Surrogate-model predictions

Formula  Symmetry  System  Theory  Remark  Result
monoclinic ZrO2  P2_1/c, monoclinic  Cu at the Zr position complexed with Ca at the Zr position  ML-predicted HSE  shallow levels aren't counted  (-4/-5) defect level above the top of the valence band 3.53 eV
corundum (Al2O3)  -  C interstitial complexed with Ge at the Al position  ML-HSE  -  pair binding energy (positive if bound) for Ge_Al^{•} + C_i′′ ⇌ (Ge_Al–C_i)′ 2.04 eV
3C-SiC  F-43m  Be on Si's site next to S on C's site  estimated HSE  -  pair binding energy (positive if bound) for Be_Si′′ + S_C^{••} ⇌ (Be_Si–S_C)^{×} 3.14 eV
Si-I  -  N interstitial complexed with substitutional Ag  ML-HSE  -  pair binding energy (positive if bound) for Ag_Si^{×} + N_i^{•} ⇌ (Ag_Si–N_i)^{•} 1.16 eV
rutile SnO2  P42/mnm  Na on Sn's site next to Si on O's site  ML-estimated HSE  -  pair binding energy (positive if bound) for Na_Sn′ + Si_O^{••••} ⇌ (Na_Sn–Si_O)^{•••} 6.89 eV
monoclinic HfO2  P21/c  Sc on Hf's site next to interstitial K  surrogate HSE  shallow levels aren't counted  (+1/0) defect level above the top of the valence band 0.36 eV
wurtzite GaN  -  Mn at the Ga position complexed with La at the Ga position  ML-HSE  shallow levels aren't counted  (+1/0) defect level above the top of the valence band 0.89 eV
hexagonal La2O3  P-3m1, trigonal  Y at the La position complexed with C at the O position  ML-HSE  shallow levels aren't counted  (+6/+4) defect level above the top of the valence band 2.51 eV
zinc blende ZnSe  -  Cu interstitial complexed with Hf at the Zn position  ML-HSE  -  pair binding energy (positive if bound) for neutral pair from neutral constituents 0.85 eV
HfZrO4  Pc  Ga on Hf's site next to La on Zr's site, an ordered alloy  ML-predicted HSE  -  pair binding energy (positive if bound) for Fermi level at the host's own trapped hole's level 1.08 eV
cubic BN  F-43m, cubic  Ge at the B position complexed with F at the N position  ML-estimated HSE  -  pair binding energy (positive if bound) for F_N′′ + Ge_B′ ⇌ (F_N–Ge_B)′′′ 3.92 eV
2H-WSe2  P63/mmc  Ti on W's site next to Zr on W's site  ML-predicted HSE  shallow levels aren't counted  (-1/-2) defect level above the top of the valence band 0.52 eV
2H-MoS2  P6_3/mmc, hexagonal  Li interstitial complexed with a vacancy on the S sublattice  ML-predicted HSE  shallow levels aren't counted  (0/-1) defect level above the top of the valence band 0.86 eV
HfSiO4  I41/amd  Cd migration by the interstitial mechanism, zircon-type, charge 0  ML-estimated r²SCAN  -  migration barrier 0.27 eV
alpha-quartz SiO2  P3221  interstitial Na next to interstitial O  ML-HSE  shallow levels aren't counted  (+1/0) defect level above the top of the valence band 2.76 eV
w-AlN  -  Lu at the Al position complexed with C at the N position  surrogate HSE  shallow levels aren't counted  (+3/+1) defect level below the bottom of the conduction band 5 eV
zinc blende GaAs  F-43m, cubic  Cu at the Ga position complexed with Ca at the Ga position  ML-predicted HSE  -  pair binding energy (positive if bound) for Ca_Ga′ + Cu_Ga^{×} ⇌ (Ca_Ga–Cu_Ga)′ 0.16 eV
wurtzite ZnO  P63mc  F on O's site next to N on O's site  surrogate HSE  shallow levels aren't counted  (+1/0) defect level above the top of the valence band 0.9 eV
β-Ga2O3  -  Sr at the Ga position complexed with Nb at the Ga position  estimated HSE  shallow levels aren't counted  (+1/0) defect level above the top of the valence band 3.3 eV
cubic CdTe  -  Be interstitial complexed with Hf at the Cd position  ML-HSE  shallow levels aren't counted  (+2/+1) defect level above the top of the valence band 1.47 eV
rhombohedral LaAlO3  R-3c, rhombohedral  Mg at the Al position complexed with C at the La position  estimated HSE  shallow levels aren't counted  (+1/0) defect level above the top of the valence band 0.67 eV
B1 MgO  -  Mn interstitial complexed with N at the O position  surrogate HSE  -  pair binding energy (positive if bound) for N_O′ + Mn_i^{•} ⇌ (N_O–Mn_i)^{×} 1.3 eV
zinc blende ZnTe  -  vanadium interstitial complexed with the Cu interstitial  surrogate HSE  -  pair binding energy (positive if bound) for Cu_i^{•} + vanadium_i^{•} ⇌ (Cu_i–vanadium_i)^{••} 0.01 eV